Surrogate-model predictions for known or invented materials

When ScCo$_{2}$NiZn$_{2}$ (space group C2/m) is calculated with ML-r2SCAN meta-GGA, the shear modulus μ is 55 GPa.
We ran ML-r2SCAN+rVV10 on amorphous Zn$_{0.54}$P$_{0.27}$In$_{0.19}$O$_{1.5}$ (remark: a learned potential made the glass) and found that its ΔE$_{f}$ is -2.0 eV/atom.
When Th$_{2}$Co$_{9}$Si (space group P3m1) is calculated with ML-r2SCAN meta-GGA, the predicted bandgap energy is 0.0 eV.
When bilayer TiTeSe4 is calculated with ML-r2SCAN+rVV10 (remark: this method failed a lab check), the energy per unit area required to separate the layers is 0.29 J m-2.
When a rhodium substitutional on germanium (RhGe) in Be$_{2}$Ge$_{2}$As$_{3}$P (space group C2) (in the growth that favours it most) is calculated with ML-r2SCAN with HSE06 band edges (remark: further charges may be stable), the formation energy with the Fermi level at midgap is 2.2 eV.
When LaThMg$_{2}$ (space group P4/mmm) is calculated with ML-r2SCAN meta-GGA, the Drude plasma frequency is 3.4 eV.
We ran ML-r2SCAN and HSE06 on NaLaMo$_{2}$O$_{8}$ (space group I$\bar{4}$) and found that its low-frequency dielectric constant is 12.
When Dy2Fe(SeO4)2(TeO3)2 (space group P21/m) is calculated with ML-r2SCAN+U, the shear modulus μ is 31 GPa.